orthorhombic LuNb₃Ge₄C₂N₄ (Cmcm, no. 63) by ML-r²SCAN → formation energy -0.65 eV per atom